{"formula": "Au3Pt/HfO2 gate stack", "xc": "ML-r²SCAN", "remark": "a learned potential made the glass; this method failed a lab check", "Φ_m,eff [eV]": 5.02}
{"formula": "crystalline Ti3TaN4/Al2O3 gate stack, with 2 O/nm² at the interface", "xc": "ML-r²SCAN", "remark": "a learned potential made the glass; this method failed a lab check", "Φ_m,eff [eV]": 4.14}
{"formula": "Ta3In on amorphous Al2O3 with 2 O/nm² between them", "xc": "ML-r²SCAN", "remark": "a learned potential made the glass; this method failed a lab check", "Φ_m,eff [eV]": 4.13}
{"formula": "NbNi/ZrO2 gate stack", "xc": "ML-r²SCAN", "remark": "a learned potential made the glass; this method failed a lab check", "Φ_m,eff [eV]": 4.00}
{"formula": "crystalline HfTi/Al2O3 gate stack", "xc": "ML-r²SCAN", "remark": "a learned potential made the glass; this method failed a lab check", "Φ_m,eff [eV]": 3.60}
{"formula": "Y3Cd/Al2O3 gate stack", "xc": "ML-r²SCAN", "remark": "a learned potential made the glass; this method failed a lab check", "Φ_m,eff [eV]": 3.42}
{"formula": "largely disordered Zn3Sb/HfO2 gate stack, with 7 O/nm² at the interface", "xc": "ML-r²SCAN", "remark": "a learned potential made the glass; this method failed a lab check", "Φ_m,eff [eV]": 4.55}
{"formula": "Zr3Sc/ZrO2 gate stack", "xc": "ML-r²SCAN", "remark": "a learned potential made the glass; this method failed a lab check", "Φ_m,eff [eV]": 3.66}